Estimated by a model fitted to DFT

{"compound": "PrSF (001)/Cu2ZnGeSe4 (001) interface", "method": "ML-r²SCAN+rVV10", "work per unit area to separate the interface into two free surfaces [J m-2]": 0.85}
{"compound": "MoC (11-20)/SiO2 (101) (I-42d) interface", "method": "ML-r²SCAN+rVV10", "remark": "this method failed a lab check: work of separation", "work per unit area to separate the interface into two free surfaces [J m-2]": 2.35}
{"compound": "Ti3AlC (100)/TaRu (110) interface", "method": "ML-r²SCAN+rVV10", "work per unit area to separate the interface into two free surfaces [J m-2]": 4.62}
{"compound": "NbRu (101)/hexagonal NbN (10-12) interface", "method": "ML-r²SCAN+rVV10", "work per unit area to separate the interface into two free surfaces [J m-2]": 4.14}
{"compound": "PtCoO2 (01-12)/RuB2 (001) interface", "method": "ML-r²SCAN+rVV10", "work per unit area to separate the interface into two free surfaces [J m-2]": 2.41}
{"compound": "R-3m PtCoO2(0001) on P21/c MoO2(100)", "method": "ML-r²SCAN+rVV10", "work per unit area to separate the interface into two free surfaces [J m-2]": 3.72}
{"compound": "Au (111)/LuPd (111) interface", "method": "ML-r²SCAN+rVV10", "work per unit area to separate the interface into two free surfaces [J m-2]": 3.33}
{"compound": "Pm-3m MgPd(110) on Cmcm AgCuS(100)", "method": "ML-r²SCAN+rVV10", "remark": "this method failed a lab check: work of separation", "work per unit area to separate the interface into two free surfaces [J m-2]": 1.53}